To the reader: each result here is what a machine-learned model estimates the named functional would give, not a calculation or measurement. Some random noise has been added.

If you need the Eb (neutral defects, energy cost of separating the pair) for the Mn(i)-Hf(i) complex in Si, ML-predicted HSE06 gives about 1.23 eV.
Turning to an Au–Zr defect pair (Au_i–Zr_i) in diamond cubic Si (Fd-3m), the ML-predicted HSE06 E_b (neutral pair from neutral constituents, positive = bound) amounts to 1.69 eV.
Turning to C at an interstitial site at the interface that Si(110) forms with CoSi$_{2}$ (remark: an idealized interface), the ML-predicted r²SCAN interface segregation energy (referenced to the dopant inside the semiconductor, negative if the best interface site attracts it) amounts to -2.0 eV.
Using ML-predicted HSE06, we find that the pair binding energy for neutral pair from neutral constituents (positive if bound) for Li_i–Na_Ga in gallium mononitride is about 3.2 eV.
